| compound | method | remark | result |
|---|---|---|---|
| Sr₀.₅Ca₀.₅SnO₃/LaInO₃ (substrate: BaSn₀.₅Ge₀.₅O₃(001)) | an ML model of a dielectric-dependent hybrid + spin-orbit coupling | this method failed a lab check | conduction band offset E_c(LaInO₃) − E_c(Sr₀.₅Ca₀.₅SnO₃) 1.21 eV |
| BaSn0.25Ti0.75O3/SrSnO3 on PrScO3(001) | an ML model of a dielectric-dependent hybrid + spin-orbit coupling | this method failed a lab check | conduction band offset E_c(SrSnO₃) − E_c(BaSn₀.₂₅Ti₀.₇₅O₃) 0.22 eV |
| PbSnO₃/Ba₀.₅Pb₀.₅ZrO₃ (substrate: SrTi₀.₂₅Sn₀.₇₅O₃(001)) | an ML model of a dielectric-dependent hybrid + spin-orbit coupling | this method failed a lab check | conduction band offset E_c(Ba₀.₅Pb₀.₅ZrO₃) − E_c(PbSnO₃) 1.14 eV |
| LaScO₃/K₀.₅Ag₀.₅TaO₃ (substrate: KNbO₃(001)) | an ML model of a dielectric-dependent hybrid + spin-orbit coupling | this method failed a lab check | conduction band offset E_c(K₀.₅Ag₀.₅TaO₃) − E_c(LaScO₃) -2.46 eV |
| Ca₀.₅Pb₀.₅HfO₃/SrZr₀.₇₅Hf₀.₂₅O₃ (substrate: PbZrO₃(001)) | an ML model of a dielectric-dependent hybrid + spin-orbit coupling | this method failed a lab check | conduction band offset E_c(SrZr₀.₇₅Hf₀.₂₅O₃) − E_c(Ca₀.₅Pb₀.₅HfO₃) 0.18 eV |
| LaAlO₃/Y₀.₅Bi₀.₅ScO₃ (substrate: Ba₀.₅Sr₀.₅HfO₃(001)) | an ML model of a dielectric-dependent hybrid + spin-orbit coupling | this method failed a lab check | conduction band offset E_c(Y₀.₅Bi₀.₅ScO₃) − E_c(LaAlO₃) -0.23 eV |
| BaSn₀.₅Ti₀.₅O₃/LaScO₃ (substrate: BiLuO₃(001)) | an ML model of a dielectric-dependent hybrid + spin-orbit coupling | this method failed a lab check | conduction band offset E_c(LaScO₃) − E_c(BaSn₀.₅Ti₀.₅O₃) 1.65 eV |
| BaHf₀.₂₅Ge₀.₇₅O₃/KTaO₃ (substrate: BaHf₀.₂₅Ge₀.₇₅O₃(001)) | an ML model of a dielectric-dependent hybrid + spin-orbit coupling | this method failed a lab check | conduction band offset E_c(KTaO₃) − E_c(BaHf₀.₂₅Ge₀.₇₅O₃) -0.02 eV |
| K₀.₅Na₀.₅TaO₃/La₀.₅Bi₀.₅AlO₃ (substrate: Ca₀.₅Pb₀.₅Zr₀.₅Ge₀.₅O₃(001)) | an ML model of a dielectric-dependent hybrid + spin-orbit coupling | this method failed a lab check | conduction band offset E_c(La₀.₅Bi₀.₅AlO₃) − E_c(K₀.₅Na₀.₅TaO₃) 0.65 eV |
| Ba₀.₅Sr₀.₅ZrO₃/BaSnO₃ (substrate: PbHfO₃(001)) | an ML model of a dielectric-dependent hybrid + spin-orbit coupling | this method failed a lab check | conduction band offset E_c(BaSnO₃) − E_c(Ba₀.₅Sr₀.₅ZrO₃) -2.55 eV |
| KTa₀.₅Nb₀.₅O₃/K₀.₅Ag₀.₅Nb₀.₇₅Sb₀.₂₅O₃ (substrate: K₀.₅Ag₀.₅TaO₃(001)) | an ML model of a dielectric-dependent hybrid + spin-orbit coupling | this method failed a lab check | conduction band offset E_c(K₀.₅Ag₀.₅Nb₀.₇₅Sb₀.₂₅O₃) − E_c(KTa₀.₅Nb₀.₅O₃) -0.18 eV |
| BaTiO₃/PbHfO₃ (substrate: La₀.₅Bi₀.₅InO₃(001)) | an ML model of a dielectric-dependent hybrid + spin-orbit coupling | this method failed a lab check | conduction band offset E_c(PbHfO₃) − E_c(BaTiO₃) 0.83 eV |
| β-Al₀.₇₅In₀.₂₅GaO₃/β-(Al₀.₆₂₅Ga₀.₃₇₅)₂O₃ (substrate: β-Al₀.₂₅In₀.₂₅Ga₁.₅O₃(010)) | an ML model of a dielectric-dependent hybrid + spin-orbit coupling | this method failed a lab check | conduction band offset E_c(β-Al₁.₂₅Ga₀.₇₅O₃) − E_c(β-Al₀.₇₅In₀.₂₅GaO₃) 0.73 eV |
| Ba0.5Pb0.5Hf0.25Sn0.75O3/NaSbO3 on LaAlO3(001) | an ML model of a dielectric-dependent hybrid + spin-orbit coupling | this method failed a lab check | conduction band offset E_c(NaSbO₃) − E_c(Ba₀.₅Pb₀.₅Hf₀.₂₅Sn₀.₇₅O₃) -1.48 eV |
| β-Al₁.₅In₀.₂₅Ga₀.₂₅O₃/β-AlIn₀.₅Ga₀.₅O₃ (substrate: β-Al₂O₃(−201)) | an ML model of a dielectric-dependent hybrid + spin-orbit coupling | this method failed a lab check | conduction band offset E_c(β-AlIn₀.₅Ga₀.₅O₃) − E_c(β-Al₁.₅In₀.₂₅Ga₀.₂₅O₃) -0.82 eV |
| SrZrO₃/Ba₀.₅Pb₀.₅TiO₃ (substrate: Ba₀.₅Pb₀.₅HfO₃(001)) | an ML model of a dielectric-dependent hybrid + spin-orbit coupling | this method failed a lab check | conduction band offset E_c(Ba₀.₅Pb₀.₅TiO₃) − E_c(SrZrO₃) -2.10 eV |
| KTa₀.₂₅Nb₀.₇₅O₃/BiInO₃ (substrate: PbHfO₃(001)) | an ML model of a dielectric-dependent hybrid + spin-orbit coupling | this method failed a lab check | conduction band offset E_c(BiInO₃) − E_c(KTa₀.₂₅Nb₀.₇₅O₃) 1.02 eV |
| SrHfO₃/BaSnO₃ (substrate: BaZrO₃(001)) | an ML model of a dielectric-dependent hybrid + spin-orbit coupling | this method failed a lab check | conduction band offset E_c(BaSnO₃) − E_c(SrHfO₃) -3.48 eV |
| β-AlGaO₃/β-Al₀.₂₅In₀.₂₅Ga₁.₅O₃ (substrate: β-AlGaO₃(−201)) | an ML model of a dielectric-dependent hybrid + spin-orbit coupling | this method failed a lab check | conduction band offset E_c(β-Al₀.₂₅In₀.₂₅Ga₁.₅O₃) − E_c(β-AlGaO₃) -0.83 eV |
| β-(Al₀.₇₅In₀.₂₅)₂O₃/β-(Al₀.₂₅Ga₀.₇₅)₂O₃ (substrate: β-Al₀.₅Ga₁.₅O₃(001)) | an ML model of a dielectric-dependent hybrid + spin-orbit coupling | this method failed a lab check | conduction band offset E_c(β-Al₀.₅Ga₁.₅O₃) − E_c(β-Al₁.₅In₀.₅O₃) -0.37 eV |
| β-(Al₀.₂₅Ga₀.₇₅)₂O₃/β-Al₀.₇₅In₀.₂₅GaO₃ (substrate: β-Al₀.₂₅Ga₁.₇₅O₃(−201)) | an ML model of a dielectric-dependent hybrid + spin-orbit coupling | this method failed a lab check | conduction band offset E_c(β-Al₀.₇₅In₀.₂₅GaO₃) − E_c(β-Al₀.₅Ga₁.₅O₃) 0.17 eV |
| LaAl₀.₅In₀.₅O₃/LaScO₃ (substrate: La₀.₅Y₀.₅ScO₃(001)) | an ML model of a dielectric-dependent hybrid + spin-orbit coupling | this method failed a lab check | conduction band offset E_c(LaScO₃) − E_c(LaAl₀.₅In₀.₅O₃) 0.04 eV |
| NaTaO3/KTaO3 on Ba0.5Sr0.5Zr0.25Sn0.75O3(001) | an ML model of a dielectric-dependent hybrid + spin-orbit coupling | this method failed a lab check | conduction band offset E_c(KTaO₃) − E_c(NaTaO₃) -0.30 eV |
| BaHf₀.₇₅Ti₀.₂₅O₃/BaSnO₃ (substrate: Sr₀.₅Pb₀.₅Sn₀.₇₅Ti₀.₂₅O₃(001)) | an ML model of a dielectric-dependent hybrid + spin-orbit coupling | this method failed a lab check | conduction band offset E_c(BaSnO₃) − E_c(BaHf₀.₇₅Ti₀.₂₅O₃) -1.43 eV |